Estimated by a model fitted to DFT

CsCl-type TbZn(110) deposited on cubic Co<sub>2</sub>MnSi(111) by ML-r2SCAN+rVV10 => work of interfacial separation 3.7 J/m2
cubic LaCd(111) deposited on cubic yttrium monoselenide (100) by ML-r2SCAN+rVV10 => work of interfacial separation 1 J/m2